According to ML-r2SCAN+rVV10 with HSE06 band edges, the PdTe2/single-layer Bi2Te3 contact (remark: this method failed a lab check) has an electron barrier of -0.37 eV.
According to ML-r2SCAN+rVV10, cubic Ca1 Cd1 Cl6 Cs2 (space group No. 225) has a predicted band gap of 4.77 eV.
According to ML-r²SCAN, a neutral carbon vacancy (V(C)) in hexagonal C1 In1 Mg2 (space group No. 194) (C-rich conditions) has a formation energy of 0.95 eV.
At the ML-r²SCAN level, a-Ge0.58Ti0.25Si0.17O2 (remark: a learned potential made the glass) shows a static dielectric constant of 7.17.
At the ML-r²SCAN level, Zr6PtPb (space group F4132) shows a predicted band gap of 0.00 eV.
According to ML-r²SCAN, the InP(001)/NiZn interface has an interface energy of 0.65 J/m².
At the ML-r2SCAN+rVV10 level, the cubic Co2FeGa(110)/orthorhombic SiS2(010) interface (remark: this method failed a lab check) shows a work of separation of 0.78 J/m².
At the ML-HSE level, P on Cr's site in Al3CrO6 (space group R3) (remark: further charges may be stable) shows a transition level above valence band (0/-1) of 5.48 eV.